Formula  Symmetry  Case  Theory  Remark  Result
Dy2Mn3Si5  Ibam  -  ML-DFT (r2SCAN)  4f levels left out  estimated bandgap energy 0.00 eV
Y4Zn2O(20-3)  C2/m  -  ML-DFT (r2SCAN)  -  E_vac − EF 3.20 eV
BaSrCu12O8  P-1  -  ML-r2SCAN+U  -  hole effective mass mh* 4.1 m_e
Ni3Se2(01-12)/Rb2S3(010)  -  -  ML-r2SCAN+rVV10  this method failed a lab check  separation work 0.63 J/m²
Mg2PdZn3  P4_2/m  -  ML-DFT (r2SCAN)  -  elastic shear modulus 35.4 GPa
Sc2Cs3Co(01-12)  P-3m1  -  ML-DFT (r2SCAN)  -  E_vac − EF 2.00 eV
AgCuIn2S4  I-4  -  ML-r2SCAN and r2SCAN+rVV10  -  static dielectric constant 10.8
LaNiCu  P213  -  ML-DFT (r2SCAN)  -  heat of formation -0.21 eV/atom
Rb9Y3Al12Ge8P4  P4/nmm  -  ML-DFT (r2SCAN)  -  intraband plasma frequency 2.12 eV
Cu(111) on HfGeO4(112) (scheelite structure)  -  -  ML-r2SCAN+rVV10 with HSE06 band edges  -  Ec − EF at the interface 2.96 eV
Pt/SiGe(110) contact  -  -  ML-DFT (r2SCAN)  -  areal energy density of the interface -3.57 J/m²
melt-quenched amorphous Ge0.59Sb0.41  -  -  an ML model of a learned potential  -  density ρ 5.34 g cm⁻³
ZrNi4Mg  F-43m  Mg and Zr on each other's sites, charge: 0  ML-DFT (r2SCAN)  -  site-exchange energy for two neighboring atoms 0.55 eV
Zr3AlN(001) on a CuPN2(101) substrate  -  -  ML-r2SCAN+rVV10 with HSE06 band edges  this method failed a lab check  Ec − EF at the interface 1.75 eV
Zr3Sc7Mn2Ir  C2/m  -  ML-DFT (r2SCAN)  -  intraband plasma frequency 1.69 eV
melt-quenched amorphous As0.54Se0.23Te0.17Si0.06  -  -  ML-hybrid DFT (HSE06)  a learned potential made the glass  estimated E_gap (excl. tail states) 1.76 eV